formula; space group; case; method; result
LiGeSe₂; C2/m; evaluated at temperature T = 300 K; ML-r²SCAN; isotopically pure lattice thermal conductivity 1.25 W/m-K
Sm₃O₃(VO₄); C2/m; temperature: 300; ML-r²SCAN; average LTC at 300 K excluding isotope scattering, from r2SCAN Boltzmann transport calculations 2.39 W/m-K
AcY₃MgFeO₉; C2; evaluated at temperature T = 300 K; ML-r²SCAN; isotopically pure lattice thermal conductivity 3.6 W/m-K
Cr2Mo3WSe6S6; P-6m2; at 300 K; ML-r²SCAN+rVV10; isotopically pure lattice thermal conductivity 54 W/m-K
GdIn₃O₆; Ia3̄; -; ML-r²SCAN; average LTC at 300 K excluding isotope scattering, from r2SCAN Boltzmann transport calculations 10.0 W/m-K
K₂Mo₂O₇; P1̄; evaluated at temperature T = 300 K; ML-r²SCAN; isotopically pure lattice thermal conductivity 0.91 W/m-K
Sc₄CoCuGeSe₁₀; P1̄; evaluated at temperature T = 300 K; ML-r²SCAN; isotopically pure lattice thermal conductivity 1.71 W/m-K
Y4VAs3O16; P4122; -; ML-r²SCAN; average LTC at 300 K excluding isotope scattering, from r2SCAN Boltzmann transport calculations 4.6 W/m-K
MgZn₄Se₄S; I4̄; temperature: 300; ML-r²SCAN; average LTC at 300 K excluding isotope scattering, from r2SCAN Boltzmann transport calculations 13.1 W/m-K
KBiCu₂S₃; P1̄; evaluated at temperature T = 300 K; ML-r²SCAN+rVV10; isotopically pure lattice thermal conductivity 0.87 W/m-K
NaCuHf₂Se₅; Cmcm; evaluated at temperature T = 300 K; ML-r²SCAN; isotopically pure lattice thermal conductivity 1.31 W/m-K
InPO₄; I4₁/amd; -; ML-r²SCAN; average LTC at 300 K excluding isotope scattering, from r2SCAN Boltzmann transport calculations 10.2 W/m-K